Predictions of a model fitted to DFT for possibly hypothetical materials:

[ML-DFT (r2SCAN)] cesium tin telluride CsSnTe2 [P2_1/c]: ε_∞ (r2SCAN) = 7.2